Within ML-r2SCAN+rVV10, tungsten disulfide (0001) on Al5C3N(0001) (remark: this method failed a lab check) is found to have a work of separation of 0.46 J/m².
Within ML-r2SCAN+rVV10, actinium(111) on zirconium disilicide (001), coincidence cell 3 (remark: this method failed a lab check) is found to have a work of separation of 2.26 J/m².
Within ML-r2SCAN+rVV10, zirconium ditelluride (0001) on Ti2GaC(10-10) (remark: this method failed a lab check) is found to have a work of separation of 0.76 J/m².
monoclinic alumina(100) on neodymium oxychloride (001) was studied in ML-r2SCAN+rVV10 (remark: this method failed a lab check), where its work of separation equals 0.33 J/m².